Rough figures, taken from calculations and perturbed at random

approximate HSE06 hybrid DFT gives a substitutional lanthanum impurity at the zirconium site complexed with a substitutional yttrium impurity at the zirconium site in m-ZrO2 (remark: the host may rearrange around La_Zr–Y_Zr(+2); the host may rearrange around La_Zr–Y_Zr(+1)) a transition level above valence band (+2/+1) of 0.58 eV.